Estimates for ideal, clean interfaces

I4/mcm BaTe2(101) on R-3m BaTiF6(11-20) by ML-estimated r2SCAN+rVV10 -> ideal work of separation (W_sep) 0.5 J/m2
Pt(111)/rock salt-structured NbN(001) interface by ML-estimated r2SCAN+rVV10 (remark: this method has passed no lab check, and failed one on pairs that react) -> separation work 3.5 J/m2